formula & space group & theory & L* \\
\hline
Pt2CuSi & No. 123 & ML-r2SCAN & 76.7 \\
Co5AuSc6 & No. 71 & ML-r2SCAN & 73.5 \\
V3Cu4 & No. 139 & ML-r2SCAN & 79.9 \\
LaMn9Ga7Ni10Ir7 & No. 25 & ML-r2SCAN & 77.5 \\
Ti4CoNi & F-43m & ML-r2SCAN & 79.4 \\
Ce3SiPd8Rh12 & No. 120 & ML-r²SCAN+rVV10 & 83.5 \\
Nb2ScPd9 & No. 123 & ML-r2SCAN & 82.5 \\
Hf4BiGa11 & No. 99 & ML-r2SCAN & 82.0 \\